The following values are all machine-learning estimates of the named functional's results, rather than calculations or measurements. Some random noise has been added.

The relaxed work of separation for the Ru(0001)/YF3(001) (β-YF3 structure) interface after the addition of 1.3e15 Cl atoms per square centimetre (remark: not checked against measurements), according to ML-r2SCAN, is about 0.2 J/m².
The film-substrate work of separation (including relaxation, with the impurity remaining on the surface where it is more stable) that ML-r2SCAN assigns to Pb(001) on Y2SiO5(001) (X2 oxyorthosilicate structure) with O at 1.08 monolayer coverage where the two meet (remark: not checked against measurements) is 0.7 J/m².
Estimated relaxed interfacial work of separation for the Mo(110)-on-TaN-ended Ta2N(10-11) (ε-Fe2N structure) interface carrying F at a coverage of 0.55 ML (remark: this method has passed no lab check, and failed one on pairs that react) (ML-r2SCAN+rVV10): about 1.1 J/m2.
This section concerns a layer of AgMg(110) on a substrate of α-MoB-type MoB(112) with H impurities at 1.3e15 cm⁻² sandwiched between them (remark: this method has passed no lab check, and failed one on pairs that react), whose interfacial work of separation in ML-r2SCAN+rVV10 is 1.5 J/m².
If you need the impurity-modified work of separation for the Ag(111)/rutile-type RuO2(101) interface with 7.2 B atoms per square nanometre (remark: not checked against measurements), ML-r2SCAN gives 0.43 J/m².
Note that the ML-r2SCAN+rVV10 relaxed separation work for a layer of Pd(001) on a substrate of tetragonal zirconia-type ZrO2(101) with Cl impurities at 3.3e14 cm⁻² sandwiched between them (remark: this method failed a lab check: a work of adhesion's change between two substrates) is about 0.44 J/m2.
For the Ni(001)/RuO2(110) (rutile structure) interface after the addition of a sheet density of 2.6e14 N atoms per cm² (remark: this method has passed no lab check, and failed one on pairs that react), ML-r2SCAN+rVV10 gives the relaxed separation energy per unit area as 2.5 J/m².
In this work, the relaxed interfacial work of separation for W(110) bonded to rock salt-type HfN(110) with S impurities at 1.3e15 cm⁻² in between (remark: not checked against measurements) at the ML-r2SCAN level is about 1.88 J/m².
For a layer of Sn(100) on a substrate of wurtzite-type GaN(10-10) with a sheet density of 7.0e14 Zr atoms per cm² sandwiched between them (remark: this method failed its lab check), the ML-r2SCAN+rVV10 work of separation after relaxation is 2.2 J/m2.
Checked the ML-r2SCAN work of separation after relaxation for the W(110)/NbO(110) (niobium monoxide structure) interface with 1 ML of Cl (remark: not checked against measurements) and got about 1.3 J/m².
The ML-r2SCAN+rVV10 value of the relaxed separation work for the Ir(111)/TiO2(101) (rutile structure) stack with an amount of N equivalent to 0.67 ML between the layers (remark: this method failed a lab check: a work of adhesion's change between two substrates) is 0.37 J/m2.
For the interface between Au(111) and NbN(001) (rock salt structure) containing N at 8.4 atoms per nm² (remark: this method has passed no lab check, and failed one on pairs that react), the ML-r2SCAN+rVV10 film-substrate work of separation (including relaxation, with the impurity remaining on the surface where it is more stable) is 0.9 J/m2.
Next is NiAl(110) on aluminium diboride-type YB2(10-11) with 6.3 atoms/nm² of Cl trapped beneath the film (remark: this method has passed no lab check, and failed one on pairs that react), where ML-r2SCAN+rVV10 puts the relaxed work of separation (impurity left on the energetically preferred surface) at about 0.3 J/m2.
For reference, the ML-r2SCAN+rVV10 relaxed interfacial work of separation for W(110)/ZnO(10-10) (wurtzite structure) with N at a coverage of 0.43 ML between film and substrate (remark: this method failed a lab check: a work of adhesion's change between two substrates) is 1.6 J/m2.
Question: For the interface between Pt(001) and O-ended delafossite-type PdCoO2(0001) containing Cl at an areal density of 8.5 nm^-2 (remark: this method has passed no lab check, and failed one on pairs that react), what is the work of separation (relaxed separated slabs minus the joined interface, per unit area, with the impurity on its preferred side) in ML-r2SCAN+rVV10? Answer: 0.44 J/m2.
